Predictions of a model fitted to DFT for real and hypothetical materials (not first-principles results).

| Compound | Space group | Case | Method | Remark | Result |
|---|---|---|---|---|---|
| Ni2BeSi2(0001) surface | #164 | - | an ML model of the study of adsorption in HSE06+D4 (starting from r²SCAN's structures) | - | adsorption energy of S by HSE06+D4 -1.06 eV |
| HNO3 | #8 | - | ML-HSE06 | - | electronic permittivity 2.28 |
| Ti3O4 | #176 | - | ML-r²SCAN | - | bulk modulus 169 GPa |
| amorphous Fe57B24Si19 | - | - | ML-r²SCAN | a learned potential made the glass | formation energy -0.05 eV/atom |
| tetragonal NbP(103) on top of orthorhombic Li3PO4(101) | - | - | ML-r²SCAN+rVV10 with HSE06 band edges | this method failed a lab check | electron barrier 4.08 eV |
| orthorhombic Sr3Sn2O7(100)/trigonal ZrSe2(0001) interface | - | - | ML-r²SCAN+rVV10 | this method failed a lab check | work of separation 0.40 J/m² |
| MgSiN2 | #33 | Si_Mg + Mg_Si antisite pair, charge: 0 | ML-r²SCAN | - | energy to exchange two nearby atoms 3.45 eV |
| B2TeAs2O11 | C2 | (100) surface, from the bulk band edges | ML-r²SCAN | - | ionization potential 9.48 eV |
| ScZrPt4 | P4/mmm | - | ML-r²SCAN | - | formation energy -1.17 eV per atom |
| KDyCO3 | #12 | - | ML-HSE06 | 4f levels left out | estimated band gap 5.16 eV |
| Fe5B2(010) surface | #65 | - | ML-r²SCAN | - | surface energy 2.63 J/m² |
| Ge2TeS4 | #14 | - | ML-HSE06 | - | electronic permittivity 5.63 |
| MgB12N2 | Imma | (010) surface, from the bulk band edges | ML-HSE06 | - | ionization potential 5.52 eV |
| crystalline VN on amorphous HfO2 | - | - | ML-r²SCAN | a learned potential made the glass | unrelaxed work of separation 1.80 J/m² |
| Sc | P6/mmm | dilute Si solute | ML-r²SCAN | - | heat of solution from its element -1.41 eV |
| Ta2SnB | #194 | - | ML-r²SCAN+rVV10 | - | shear modulus 91 GPa |
| Ge–Sb–Te–S glass (15 at.% Ge, 25 at.% Sb, 37 at.% Te and 23 at.% S) | - | - | ML-r²SCAN+D3 | a learned potential made the glass | estimated gap without tail states 1.24 eV |
| SrTi0.75Ge0.25O3/SrZrO3 heterojunction on SrGeO3(001) | - | - | an ML model of a dielectric-dependent hybrid + spin-orbit coupling | this method failed a lab check | hole barrier from the first layer into the second 0.56 eV |
| hexagonal InGaO3(0001)/cubic ScAl3(111) interface, fit 3 | - | - | ML-r²SCAN+rVV10 | this method failed a lab check | work of separation 2.36 J/m² |
| Mn16SnSi15O48 | #1 | - | ML-r²SCAN+U and HSE06 | - | electronic permittivity 2.98 |
| Rh(111) on CaF2(111) (fluorite structure) | - | - | ML-r²SCAN+rVV10 with HSE06 band edges | - | electron barrier 4.21 eV |
| Be7SiN6 | #21 | T/K = 300 | ML-r²SCAN | - | isotopically pure lattice thermal conductivity 44 W/(m K) |
| Y3BiO3 | #12 | point defect I_O, growth conditions giving the lowest defect formation energy | ML-r²SCAN with HSE06 band edges | further charges may be stable | formation energy with Fermi level in mid gap 2.31 eV |
| SrY3Mg4 | Pm-3m | - | ML-r²SCAN | - | resistivity at 300 K 32.2 μΩ cm |